README: all listed values are machine-learned estimates of what the stated method would give and should not be cited as calculations or measurements. Some random noise has been added.

With exchange and correlation described by ML-predicted r²SCAN, the relaxed separation energy per unit area for Cd(0001) on baddeleyite-type HfO$_2$(001) with H at a coverage of 0.80 ML trapped beneath the film (remark: not checked against measurements) is about 0.01 J/m2.
Within ML-predicted r²SCAN+rVV10, the separation energy per unit area (after relaxation, impurity kept on the side that minimizes the energy) for the Cu(111)/Sr-terminated SrZrO$_3$(101) junction incorporating 11.9 atoms of P per square nanometre (remark: this method failed a lab check: a work of adhesion's change between two substrates) comes to 0.6 J/m2.
For the TiAl(101)/Ti-terminated Ti$_2$SnC(0001) boundary decorated with C impurities at 2.9e14 cm⁻² (remark: this method has passed no lab check, and failed one on pairs that react), ML-predicted r²SCAN+rVV10 gives the interfacial work of separation as about 4.6 J/m2.
If you need the relaxed separation energy per unit area for an overlayer of In(101) on WSi$_2$(001) with 9.7 N atoms per square nanometre at the buried interface (remark: this method has passed no lab check, and failed one on pairs that react), ML-predicted r²SCAN+rVV10 gives 1.0 J/m2.
This section concerns a film of Sn(100) on ε-TaN-type TaN(10$\bar{1}$1) with 8.1e14 atoms/cm² of C at the interface (remark: this method has passed no lab check, and failed one on pairs that react), whose separation energy per unit area (after relaxation, impurity kept on the side that minimizes the energy) in ML-predicted r²SCAN+rVV10 is 0.4 J/m2.
The ML-predicted r²SCAN+rVV10 relaxed work of separation (cost per unit area of detaching the film, with the impurity on the more favourable face) for Sb(0001) on AlN(11$\bar{2}$0) with 8.4e14 atoms/cm² of F between them (remark: this method failed its lab check) is 0.5 J/m2.
System: In(101) in contact with VSi-terminated V$_3$Si(001) across an interface containing 11.9 C atoms per square nanometre (remark: this method has passed no lab check, and failed one on pairs that react); functional: ML-predicted r²SCAN+rVV10; work of adhesion (energy per area to part the interface into relaxed surfaces, leaving the impurity where the energy is lower): about 1.1 J/m2.
Applied to Ti-terminated TiB$_2$(0001) covered first with Mn impurities at 1.1e15 cm⁻² and then with Au(111) (remark: not checked against measurements), ML-predicted r²SCAN gives the relaxed work of separation as 3.7 J/m2.
For an overlayer of CuPd(110) on tetragonal zirconia-type HfO$_2$(101) with Mg at a dose of 1.3e15 cm^-2 at the buried interface (remark: not checked against measurements), the ML-predicted r²SCAN relaxed separation work (lower of the values for leaving the impurity on the film or on the substrate) is 0.7 J/m2.
At the ML-predicted r²SCAN+rVV10 level, the relaxed separation work for the Ni(001)-on-rutile-type TiO$_2$(110) interface carrying 14.4 atoms/nm² of C (remark: this method failed a lab check: a work of adhesion's change between two substrates) is about 1.1 J/m2.
The ML-predicted r²SCAN+rVV10 result for the relaxed adhesion energy (work per area to split the interface, minimized over which surface keeps the impurity) of an interface holding N at 10.5 atoms per nm² between W(110) and α-cristobalite-type SiO$_2$(111) (remark: this method failed a lab check: a work of adhesion's change between two substrates) is 0.7 J/m2.
Applied to the interface between CuAu(101) and Zr-terminated ZrB$_2$(0001) containing N impurities at 9.0e14 cm⁻² (remark: not checked against measurements), ML-predicted r²SCAN gives the relaxed work of separation (impurity left on the energetically preferred surface) as 1.40 J/m2.
We report the ML-predicted r²SCAN+rVV10 impurity-modified work of separation for Ta(110) deposited over 1.1e15 atoms/cm² of B on baddeleyite-type HfO$_2$(001) (remark: this method failed a lab check: a work of adhesion's change between two substrates) as 1.7 J/m2.
Question: For TiAl(101) in contact with YF$_3$(010) across an interface containing a sheet density of 2.7e14 S atoms per cm² (remark: this method failed a lab check: a work of adhesion's change between two substrates), what is the relaxed work of adhesion in ML-predicted r²SCAN+rVV10? Answer: about 0.38 J/m2.
The ML-predicted r²SCAN result for the relaxed interfacial work of separation of Os(0001)/tetragonal zirconia-type HfO$_2$(101) with 13.4 atoms/nm² of C between film and substrate (remark: not checked against measurements) is 0.8 J/m2.
